Surrogate-model predictions

SrRuO3(010) deposited on BaWO4(001) by ML-r2SCAN+rVV10 (remark: this method failed a lab check: work of separation) -> work of separation 1.54 J/m²
NdPt2(111) deposited on Ru(0001) by ML-r2SCAN+rVV10 -> work of separation 4.01 J/m²
PdCu3(110) deposited on NaAlF4(010) by ML-r2SCAN+rVV10 (remark: this method failed a lab check: work of separation) -> work of separation 0.53 J/m²
CaAg(010) deposited on Pd3Sn(100) by ML-r2SCAN+rVV10 -> work of separation 2.7 J/m²
NaYS2(0001) deposited on PdSe(100) by ML-r2SCAN+rVV10 -> work of separation 0.52 J/m²
MgAl2O4(100) deposited on BeTe(100) by ML-r2SCAN+rVV10 -> work of separation 2.67 J/m²
SnSe(010) (Cmcm) deposited on KI(110) by ML-r2SCAN+rVV10 -> work of separation 0.26 J/m²
LaSb(100) deposited on MnPt(001) by ML-r2SCAN+rVV10 -> work of separation 2.25 J/m²
Pm-3m CoAl(100) on Fm-3m SrF2(111) by ML-r2SCAN+rVV10 (remark: this method failed a lab check: work of separation) -> work of separation 0.91 J/m²
ZnAl2S4(100) deposited on Rb2SnCl6(100) by ML-r2SCAN+rVV10 -> work of separation 0.25 J/m²
Cu3Au(100) deposited on Bi2GeTe4(0001) by ML-r2SCAN+rVV10 (remark: this method failed a lab check: work of separation) -> work of separation 1.22 J/m²
ZnPtF6(01-12) deposited on NaNO3(10-11) by ML-r2SCAN+rVV10 -> work of separation 0.51 J/m²
WS2(0001) deposited on CaO2H2(0001) by ML-r2SCAN+rVV10 -> work of separation 0.28 J/m²
Ni3Se2(10-11) deposited on Ba3Nb2O8(0001) by ML-r2SCAN+rVV10 (remark: this method failed a lab check: work of separation) -> work of separation 0.35 J/m²
ZrB2(10-11) deposited on MgF2(110) by ML-r2SCAN+rVV10 (remark: this method failed a lab check: work of separation) -> work of separation 0.65 J/m²
Pmc21 AlGaN2(010) [wurtzite (10-10)] on Cmcm CaSO4(001) by ML-r2SCAN+rVV10 -> work of separation 0.55 J/m²
Na3Sb(10-10) deposited on ilmenite-type CaSnO3(0001) by ML-r2SCAN+rVV10 -> work of separation 1.01 J/m²
Gd2BiO2(001) deposited on PdGa(100) by ML-r2SCAN+rVV10 -> work of separation 2.28 J/m²
P-3m1 ZrTe2(0001) on Pm-3m Ti3InN(100) by ML-r2SCAN+rVV10 -> work of separation 1.17 J/m²
P63/mmc Sr(0001) on C2/c Ta2O5(100) by ML-r2SCAN+rVV10 (remark: this method failed a lab check: work of separation) -> work of separation 1.46 J/m²
Im-3m Mo(100) on P-3m1 Ba5Nb4O15(0001) by ML-r2SCAN+rVV10 (remark: this method failed a lab check: work of separation) -> work of separation 1.35 J/m²
Mn3Ga(001) deposited on TiW(110) [bcc (110)] by ML-r2SCAN+rVV10 -> work of separation 4.15 J/m²
CrO2(110) deposited on HgCdO2(11-1) by ML-r2SCAN+rVV10 (remark: this method failed a lab check: work of separation) -> work of separation 1.22 J/m²
I4/mcm Ni2B(211) on I41/amd WB(001) by ML-r2SCAN+rVV10 -> work of separation 4.52 J/m²